crystal; space group; method; result
gadolinium oxyselenide; I-43d, No. 220; ML-DFT-r2SCAN; hole DOS effective mass 3.81 m_0
Eu3Ga2As4; C2/c, No. 15; ML-r2SCAN+rVV10; second-order elastic constant C33 84 GPa
Mg11Ir2; I-43m; ML-DFT-r2SCAN; optical reflectivity R at 650 nm 61.5 %
Zn6Ni2Ag15Pt; I4/mmm, No. 139; ML-DFT-r2SCAN; lowest plasmon frequency 8.7 eV